ML estimates for known or invented materials (not calculations).

Mg2Sc3GaSi5Ge in P-3m1 | ML-r²SCAN, quasi-harmonic to first order | mean linear thermal expansion at 300 K by r2SCAN 13.7 10⁻⁶/K
KPrTe$_2$(0001) covered by Na(110) | ML-r²SCAN+rVV10 (remark: this method failed a lab check) | work of separation 0.26 J/m²
two-layer ThS$_3$ | ML-r²SCAN+rVV10 (remark: this method failed a lab check) | work of separation 0.279 J/m²
(111)-oriented Rb$_2$ZrBr$_6$ surface in Fm$\bar{3}$m, from the bulk band edges | ML-r²SCAN+rVV10 | ionization energy 6.51 eV
interface of NaNbO$_3$ with CaSnO$_3$, pseudomorphic on NaTa$_{0.5}$Sb$_{0.5}$O$_3$(001) | an ML model of a dielectric-dependent hybrid + SOC (remark: this method failed a lab check) | electron barrier from the first layer into the second 1.13 eV
Na$_4$CuO$_3$ in Cc | ML-hybrid DFT (HSE06) | predicted band gap 2.81 eV
Nb3Te on AlGaN2(10-10) | ML-r²SCAN with HSE06 band edges (remark: this method failed a lab check) | electron barrier 1.70 eV
(11$\bar{2}$0)-oriented LaGaO$_3$ surface in R$\bar{3}$c | ML-RPBE | adsorption energy of H by RPBE 0.55 eV